Surrogate-model predictions

ZrO₂(111) [Fm-3m] on PbSe(100) [Fm-3m] by surrogate r²SCAN+rVV10 => separation work 0.5 J/m²
LuIr₂(111) [Fd-3m] on Be(10-11) [P6₃/mmc] by surrogate r²SCAN+rVV10 => separation work 4.4 J/m²
TiSi(001) [Pnma] on KLaO₂(0001) [R-3m] by surrogate r²SCAN+rVV10 (remark: this method failed a lab check: work of separation) => separation work 0.6 J/m²
Ta₂Ni(211) [I4/mcm] on Nb(110) [Im-3m] by surrogate r²SCAN+rVV10 => separation work 4.6 J/m²
Ti₆O(10-10) [P-31c] on CaSb₂O₆(11-20) [P-31m] by surrogate r²SCAN+rVV10 (remark: this method failed a lab check: work of separation) => separation work 5.3 J/m²
ZrTe₃(10-1) [P2₁/m] on CaGeN₂(110) [I-42d] by surrogate r²SCAN+rVV10 (remark: this method failed a lab check: work of separation) => separation work 0.9 J/m²
Co(10-10) [P6₃/mmc] on La(0001) [P6₃/mmc] by surrogate r²SCAN+rVV10 => separation work 3.5 J/m²
Cd(10-10) [P6₃/mmc] on RbLuO₂(10-14) [R-3m] by surrogate r²SCAN+rVV10 (remark: this method failed a lab check: work of separation) => separation work 0.6 J/m²
RuO₂(101) [P4₂/mnm] on Si(100) [Fd-3m] by surrogate r²SCAN+rVV10 (remark: this method failed a lab check: work of separation) => separation work 2.9 J/m²
HoMg(100) [Pm-3m] on KMgF₃(110) [Pm-3m] by surrogate r²SCAN+rVV10 (remark: this method failed a lab check: work of separation) => separation work 1 J/m²
SrGa₄(112) [I4/mmm] on Ba₂PdF₆(100) [Cmce] by surrogate r²SCAN+rVV10 (remark: this method failed a lab check: work of separation) => separation work 1.1 J/m²
HfH₂(101) [I4/mmm] on 4H SiC(11-20) by surrogate r²SCAN+rVV10 (remark: this method failed a lab check: work of separation) => separation work 2.5 J/m²
Ga₂O₃(100) [C2/m] on RbGeI₃(100) [Pm-3m] by surrogate r²SCAN+rVV10 => separation work 0.2 J/m²
ScB₁₂(110) [Fm-3m] on VIr₃(110) [Pm-3m] by surrogate r²SCAN+rVV10 => separation work 5.1 J/m²
Os(10-10) [P6₃/mmc] on LaZn₅(10-10) [P6/mmm] by surrogate r²SCAN+rVV10 => separation work 4.4 J/m²
TaTe₄(100) [P4/mcc] on PbTe(110) [Fm-3m] by surrogate r²SCAN+rVV10 (remark: this method failed a lab check: work of separation) => separation work 0.4 J/m²
Sm₂O₂S(0001) [P-3m1] on Ca₂PI(0001) [R-3m] by surrogate r²SCAN+rVV10 => separation work 0.2 J/m²
Pd(001) bonded to W-terminated WC(0001) by surrogate r²SCAN+rVV10 (remark: this method has passed no lab check, and failed one on pairs that react) => ideal work of separation (W_sep) 5.5 J/m²
MgSc₂S₄(100) [Fd-3m] on Si₃Ge(110) [P-4m2] [diamond structure (100)] by surrogate r²SCAN+rVV10 => separation work 1.4 J/m²
P63/mmc Cd(10-11) on Pm-3m HfRu(111) by surrogate r²SCAN+rVV10 => separation work 3.2 J/m²
YZn(100) [Pm-3m] on PdHg(101) [P4/mmm] by surrogate r²SCAN+rVV10 => separation work 2.8 J/m²
Cu(111) bonded to NaTaO₃(120) by surrogate r²SCAN+rVV10 (remark: this method failed a lab check: a work of adhesion's change between two substrates) => ideal work of separation (W_sep) 0.7 J/m²
Ti₂AlN(10-10) [P6₃/mmc] on CaBr₂(100) [Pnnm] by surrogate r²SCAN+rVV10 (remark: this method failed a lab check: work of separation) => separation work 0.4 J/m²
Pt₂Si(101) [I4/mmm] on KYS₂(0001) [R-3m] by surrogate r²SCAN+rVV10 (remark: this method failed a lab check: work of separation) => separation work 0.5 J/m²